Rough figures, taken from calculations and perturbed at random

α-Al2O3, C atom occupying an Al site paired with C at an O site; approximate HSE06 (remark: a level of C_Al–C_O may be missing); energy of the +3/0 transition above the valence band top 3.3 eV
monoclinic HfO2 [P21/c], Hf monovacancy and one H atom in an interstitial position side by side; approximate HSE06 (remark: the host may rearrange around v_Hf–H_i(+1); the host may rearrange around v_Hf–H_i(0)); transition level above valence band (+1/0) 1.21 eV
beta-Si3N4, O on N's site next to a vacancy of Si; approximate HSE06 (remark: O_N–v_Si can rearrange into a lower defect; the host may rearrange around O_N(-3); some electrons of O_N(-3) may be the host's own; v_Si(-4) may not be converged; v_Si can rearrange into a lower defect); binding energy (positive if they attract) (Fermi level at the conduction band's bottom) 0.23 eV
4H-SiC, Ga substituting for Si in the first coordination shell of Ge on the Si sublattice; approximate HSE06 (remark: Ga_Si–Ge_Si(+1) may not be converged; at or just beyond a band edge in HSE06); (+1/0) level measured from the valence band maximum -0.53 eV
hafnon, HfSiO4, vacancy on the O site paired with the Si vacancy; approximate HSE06 (remark: v_O–v_Si can rearrange into a lower defect; v_Si(0) can rearrange into a lower defect; v_Si can rearrange into a lower defect); binding energy (positive if they attract) (between neutral defects) 6.77 eV
monoclinic ZrO2 [P21/c], Ti on the Zr sublattice immediately neighbouring the N_O substitutional defect; approximate HSE06 (remark: N_O–Ti_Zr(+7) may not be converged; N_O–Ti_Zr(+5) may not be converged); E(+7/+5) − E_VBM 0.58 eV
SrTiO3 [I4/mcm], C migration by the interstitial mechanism, tetragonal, charge +4; approximate HSE06; migration barrier (in all three dimensions) 2.01 eV
zircon, ZrSiO4, V_Zr-H_i pair; approximate HSE06 (remark: the host may rearrange around v_Zr–H_i(+1); the host may rearrange around v_Zr(0)); binding energy of the pair in charge state +1 1.53 eV
cubic Sc2O3, substitutional F on the O sublattice next to a Si atom occupying a Sc site; approximate HSE06; binding energy for F_O(+1) + Si_Sc(-1) → F_O–Si_Sc(0) 0.97 eV
wurtzite BeO, complex of substitutional fluorine on the oxygen sublattice and a missing beryllium atom; approximate HSE06; reaction energy gain for F_O(+1) + v_Be(-1) → F_O–v_Be(0) 1.61 eV
Hf0.5Zr0.5O2 in hafnia's polar orthorhombic form, with Hf and Zr in alternate (001) planes, O_i defect as a nearest neighbour of the F-on-O substitution; approximate HSE06 (remark: the host may rearrange around F_O–O_i(+2)); defect-pair binding energy for F_O(+1) + O_i(+1) → F_O–O_i(+2) -0.26 eV
diamond, diffusing Sb interstitials with charge 0, unpaired electrons: 1; approximate r2SCAN; energy barrier for diffusion (excluding formation) (in all three dimensions) 5.99 eV